Calculated results with some random noise added

formula; space group; case; theory; result
CdTe; -; diffusion of the Ni_Cd-V_Cd complex, q=-2, unpaired electrons: 2; approximate DFT (r2SCAN); E_mig for 3D diffusion 1.17 eV
fluorite-type CaF2; Fm-3m, no. 225; interstitial sodium (Na_i) diffusion, q=+1; approximate hybrid DFT (HSE06); E_mig for 3D diffusion 2.03 eV
GaN; P63mc; Ge migration by the vacancy mechanism, wurtzite, on Ga's site, paired with a vacancy of Ga, charge -2; approximate DFT (r2SCAN); migration barrier in the (0 0 1) plane 2.35 eV
Al2O3; R-3c; Ga migration by the interstitial mechanism, corundum, charge +3; approximate hybrid DFT (HSE06); E_mig for 3D diffusion 3.36 eV